Within an ML model of a learned potential, amorphous arsenic-antimony-sulfur (26 at.% As, 31 at.% Sb and 43 at.% S) is found to have a density of 4.2 g/cm³.